Machine-learning estimates, not calculations

Crystal, Symmetry, System, Theory, Remark, Result
diamond-cubic Ge, Fd-3m, Zn on Ge's site next to Zn on Ge's site, ML-predicted HSE, -, binding energy (positive if they attract) (Zn_Ge(-2) + Zn_Ge(-2) + 2 h⁺ → Zn_Ge–Zn_Ge(-2)) -0.26 eV
monoclinic O₂Zr, P2₁/c, interstitial Cl atom next to a Si atom occupying a Zr lattice site, surrogate HSE, shallow levels aren't counted, transition level below conduction band (+1/0) 2.86 eV
zinc-blende GaSb, F-43m, Y on Ga's site next to interstitial Ga, ML-estimated HSE, -, binding energy (positive if they attract) (Y_Ga(0) + Ga_i(+1) → Y_Ga–Ga_i(+1)) 0.26 eV
α-Al₂O₃, -, Sn atom occupying an Al lattice site next to a Nb atom occupying an Al lattice site, ML-HSE, -, binding energy (positive if they attract) (between neutral defects) 0.89 eV